Machine-learning estimates, not calculations

When vacancy-mediated Sr_Be (V_Be partner) in the -2 charge state in BeO (wurtzite) is calculated with surrogate r2SCAN, the activation energy for migration is 2.42 eV.
We ran ML-estimated HSE06 on interstitial In atoms [+1] in zinc-blende ZnTe and found that its migration barrier is 1.06 eV.
We ran ML-estimated r2SCAN on migration of interstitial copper in ZnO [P63mc] (wurtzite, charge +2) and found that its migration energy is 0.53 eV.
When P on interstitial sites in charge state -1 in SiC [F-43m] (3C) is calculated with estimated HSE06, the migration energy is 1.64 eV.